Calculated results with some random noise added

Q: What does approximate r2SCAN give for N_int in the -3 charge state in Al2O3 (θ-phase)?
A: The rate-limiting migration barrier (along [0 1 0]) is 1.33 eV.

Q: What does approximate HSE06 give for Mg on Si's site next to interstitial H in α-quartz SiO2 (remark: the host may rearrange around Mg_Si–H_i(+2); the host may rearrange around Mg_Si(+1); a lower state of Mg_Si(+1) may be missing)?
A: The binding energy with the Fermi level at the valence band's top is 1.08 eV.

Task: estimate the approximate HSE06 result for silicon replacing a hafnium atom next to an extra, interstitial copper atom in baddeleyite-type HfO2 (remark: some electrons of Si_Hf(-2) may be the host's own).
Answer: binding energy (positive if they attract) (Si_Hf(-2) + Cu_i(+1) → Si_Hf–Cu_i(-1)) 3.01 eV

Task: estimate the approximate HSE06 result for interstitial Pd diffusion in Ge (Fd-3m) (diamond-cubic, charge 0).
Answer: migration energy (in all three dimensions) 0.2 eV

Q: What does approximate r2SCAN give for He migration by the interstitial mechanism in ZnTe (F-43m) (zinc-blende, charge 0)?
A: The migration barrier (in all three dimensions) is 1.23 eV.

Task: estimate the approximate HSE06 result for C on Si's site next to Ti on Si's site in beta-Si3N4.
Answer: defect-pair binding energy for C_Si(+1) + Ti_Si(0) → C_Si–Ti_Si(+1) 0.49 eV

Task: estimate the approximate HSE06 result for diffusing Cl interstitials, q = -1 in AlN (P63mc) (wurtzite) (remark: r2SCAN's barrier changed by +0.32 eV from the smaller supercell to the larger, so it may not be converged in the cell's size).
Answer: rate-limiting migration barrier (within the (0 0 1) plane) 1.29 eV

Task: estimate the approximate r2SCAN result for S(i) [+2] in Y2O3 (Ia-3) (bixbyite).
Answer: rate-limiting migration barrier (in all three dimensions) 1.17 eV

Task: estimate the approximate r2SCAN result for Ar migration by the interstitial mechanism in ZrO2 (P21/c) (monoclinic, charge 0).
Answer: migration barrier (within the (1 0 0) plane) 1.76 eV

Task: estimate the approximate r2SCAN result for Pd_Ti with a neighbouring V_Ti in TiSi2 (Fddd) (C54).
Answer: migration barrier (in all three dimensions) 4.83 eV

Q: What does approximate HSE06 give for a Mg atom occupying a Si site next to a Si vacancy in 4H-SiC (remark: Mg_Si–v_Si(-1) can rearrange into a lower defect; the host may rearrange around Mg_Si–v_Si(-1); Mg_Si–v_Si can rearrange into a lower defect; v_Si can rearrange into a lower defect)?
A: The binding energy at E_F = mid-gap is -0.21 eV.

Q: What does approximate HSE06 give for the nearest-neighbour pair of the S_P substitutional defect and the P-on-In substitution in zinc-blende InP (remark: at or just beyond a band edge in HSE06)?
A: The transition level above valence band (+2/+1) is 0.13 eV.

Task: estimate the approximate HSE06 result for Be on B's site next to a vacancy of As in zinc-blende BAs (remark: Be_B–v_As(-1) can rearrange into a lower defect; Be_B–v_As can rearrange into a lower defect; v_As(0) can rearrange into a lower defect).
Answer: fixed-charge binding energy (q = -1) 1.46 eV

Task: estimate the approximate HSE06 result for a single H interstitial with O on the P sublattice as its nearest neighbour in zinc-blende GaP (F-43m) (remark: at or just beyond a band edge in HSE06).
Answer: transition level above valence band (0/-2) 1.96 eV

Task: estimate the approximate HSE06 result for a nearest-neighbor pair of a selenium atom occupying an arsenic site and beryllium at a gallium site in zinc-blende GaAs (F-43m).
Answer: equilibrium binding energy at mid-gap 0.33 eV

Q: What does approximate HSE06 give for a nearest-neighbor pair of a F atom at an interstitial site and substitutional O on the F sublattice in fluorite CaF2 (remark: O_F–F_i(+2) has rearranged away from the named sites; the host may rearrange around O_F(+2))?
A: The energy gain upon O_F(+2) + F_i(0) → O_F–F_i(+2) is 0.69 eV.

Task: estimate the approximate HSE06 result for the nearest-neighbour configuration of one Fe atom in place of a host Ga atom and C at a site normally held by O in β-Ga2O3 (C2/m).
Answer: stabilization energy of the pair in C_O(+1) + Fe_Ga(0) → C_O–Fe_Ga(+1) 0.57 eV

Q: What does approximate HSE06 give for S on the N sublattice adjacent to the Cd-on-Ga substitution in hexagonal GaN?
A: The binding energy (positive if they attract) (between neutral defects) is 3.14 eV.

Task: estimate the approximate HSE06 result for the nearest-neighbour configuration of a single Al atom replacing Ti and the F_O substitutional defect in anatase TiO2.
Answer: pair binding energy at total charge 0 0.58 eV

Task: estimate the approximate HSE06 result for F on O's site next to a vacancy of In in cubic In2O3 (remark: the host may rearrange around F_O–v_In(+2); the host may rearrange around F_O–v_In(+1)).
Answer: +2/+1 level, VBM-referenced 0.41 eV

Q: What does approximate HSE06 give for the nearest-neighbour pair of the Si-on-B substitution and a vacancy on the N sublattice in BN (F-43m) (remark: v_N can rearrange into a lower defect)?
A: The reaction energy gain for Si_B(+1) + v_N(0) → Si_B–v_N(+1) is 2.73 eV.

Task: estimate the approximate r2SCAN result for Cr in interstitial configuration [0] in HfZrO4 (ordered ferroelectric, unpaired electrons: 2) (remark: If the spin changes on the way, to 4 unpaired electrons, the barrier in r2SCAN could be as low as 1.94 eV; If the spin changes on the way, to 4 unpaired electrons, the barrier in HSE06 could be as low as 1.79 eV).
Answer: migration enthalpy (along [1 0 0]) 2.52 eV

Task: estimate the approximate HSE06 result for a complex of F occupying one S site and the Re_Mo substitutional defect at nearest-neighbour separation in bulk 2H-MoS2 (remark: the donor level of Re_Mo is probably too deep).
Answer: stabilization energy of the pair in F_S(-1) + Re_Mo(0) → F_S–Re_Mo(-1) 0.71 eV

Q: What does approximate HSE give for diffusion of interstitial vanadium in garnet Y₃Al₅O₁₂ (net charge +4, unpaired electrons: 1) (remark: In r2SCAN a form with the displaced host atom further from the guest, or the host further rearranged, lies up to 0.2 eV below the lowest compact form)?
A: The ΔEm for 3D migration is 0.67 eV.

Q: What does approximate HSE06 give for F occupying one O site in the first coordination shell of a single F atom replacing O in hafnon, HfSiO4 (remark: some electrons of F_O–F_O(-4) may be the host's own; the host may rearrange around F_O(-1))?
A: The charge-conserving binding energy for F_O(-1) + F_O(-1) + 2 e⁻ → F_O–F_O(-4) is 0.21 eV.

Task: estimate the approximate HSE06 result for Ti on the W site in 2H-WSe2.
Answer: transition level above valence band (-1/-2) 0.83 eV

Q: What does approximate HSE06 give for Bi on Si's site next to interstitial Ni in diamond cubic Si?
A: The binding energy of the complex formed via Bi_Si(+1) + Ni_i(0) → Bi_Si–Ni_i(+1) is -0.64 eV.

Task: estimate the approximate HSE06 result for the V_O-V_Zr complex in zircon (ZrSiO4).
Answer: E(0/-2) − E_VBM 1.3 eV

Task: estimate the approximate HSE06 result for Mg on Sn's site in rutile SnO2 (remark: the host may rearrange around Mg_Sn(+1)).
Answer: +1/0 charge-state transition energy above the VBM 0.44 eV

Task: estimate the approximate HSE06 result for a complex of Mg in place of one Zn atom and a F atom at an interstitial site in InGaZnO4 (P2/m) (an ordered alloy) (remark: Mg_Zn–F_i can rearrange into a lower defect).
Answer: 0/-1 thermodynamic level (from VBM) 0.9 eV

Q: What does approximate HSE06 give for the O vacancy as a nearest neighbour of a single H interstitial in bixbyite Sc2O3 (remark: at or just beyond a band edge in HSE06)?
A: The ε(-1/-2) above the valence band maximum is 5.86 eV.

Task: estimate the approximate HSE06 result for the +1 state of the Na interstitial in GaSb (zinc-blende).
Answer: migration energy (in all three dimensions) 0.86 eV